Surrogate-model predictions

formula	method	remark	work per unit area to separate the interface into two free surfaces [J/m^2]
Fd-3m PrPt2(110) on Pm-3m CsBr(110)	surrogate r2SCAN+rVV10	this method failed a lab check: work of separation	0.7
orthorhombic ScAlN2(100) [wurtzite (11-20)] on top of trigonal Se(10-10)	surrogate r2SCAN+rVV10	-	0.83